Approximate values: calculated results with some random noise added.

System: In migration by the interstitial mechanism in WSe2 (P63/mmc, bulk 2H, charge +1) (remark: r2SCAN's barrier changed by -0.24 eV from the smaller supercell to the larger, so it may not be converged in the cell's size); functional: approximate HSE; migration barrier within the (0 0 1) plane: 1.7 eV.
The interface separation energy that approximate r2SCAN+rVV10 assigns to GaP(100)/MgIn2S4(100) is 2.21 J/m^2.
The approximate HSE pairing energy (positive means attraction) for neutral defects for the F_O–H_i complex in HfZrO4 (HZO) (Pc, modeled as an ordered alloy) is about 2.7 eV.
Note that the approximate HSE06+SOC change in electron Schottky barrier height for substitutional B on Si site 2 (3 Ti and 3 Si neighbours) in plane 1 of the a-Ti0.50Si0.50/Si contact (wide sample 4) is -0.12 eV.
Q: What is the approximate r²SCAN barrier to long-range migration in three dimensions for the Ta–vacancy pair moving on the W sublattice in bcc tungsten (Im-3m)? A: 2.14 eV.
The approximate r²SCAN value of the W_sep (unrelaxed) for the Al3Sr/HfO2 interface (remark: a learned potential made the glass) is 1.29 J/m^2.
With approximate HSE, the pairing energy (positive means attraction) for neutral defects for the S_Ge–Si_Ge complex in diamond-cubic germanium (Fd-3m) is 0.5 eV.
This section concerns the Ti–vacancy pair moving on the W sublattice in bcc tungsten (Im-3m), whose solute-vacancy binding energy (positive = attractive) in approximate r²SCAN is -0.09 eV.
For a system consisting of the Si–vacancy pair moving on the Pt sublattice in fcc platinum (Fm-3m) (remark: The final single points moved r2SCAN's barrier by -0.10 eV, so it depends on the k-points, or on which electronic state a run finds), the approximate r²SCAN vacancy formation energy is about 0.7 eV.
We report the approximate HSE pairing energy (positive means attraction) for neutral defects for Te on Si's site next to interstitial Cl in diamond cubic Si (Fd-3m) as about 0.9 eV.
Approximate r2SCAN+rVV10 with HSE06 band edges Schottky barrier Φ_p for a Bi3Se4(0001) contact to rhombohedral Ga2O3(0001) (remark: this method failed a lab check: a barrier's change between two metals on one substrate): 3.2 eV.
For the P–vacancy pair moving on the As sublattice in zincblende gallium arsenide (F-43m, singly negative), we find the approximate r²SCAN highest saddle-point energy for solute jumps to be about 2.49 eV.
The table lists the approximate r2SCAN (Ansatz, on VASP's structure) change in electron Schottky barrier height for arsenic incorporated in the film on the silicon site surrounded by 6 titanium and 2 silicon atoms (site 8) in sample 1 of silicon contacted with amorphous Ti0.62Si0.38 as about 0.08 eV.
As for the Ta_Hf–V_Zr complex in HfZrO4 (HZO) (Pc, modeled as an ordered alloy) (remark: Ta_Hf–v_Zr can rearrange into a lower defect; v_Zr can rearrange into a lower defect), the pairing energy (positive means attraction) for (Ta_Hf–V_Zr)′′′ from Ta_Hf^{•} + V_Zr′′′′ with approximate r²SCAN comes out at 1.1 eV.
Within approximate PBE0, the E(-/0) - E_VBM for the Al_Ge–N_O complex in alpha-quartz germanium dioxide comes to about 3.72 eV.
